Compound, Space group, Theory, Estimated direct gap Eg^dir [eV]
Sb6F14Cl4N4, Pnnm, ML-HSE06 hybrid DFT, 4.02
K₆Ti₃BSe₁₀, "Immm, No. 71", ML-r²SCAN+rVV10, 0.54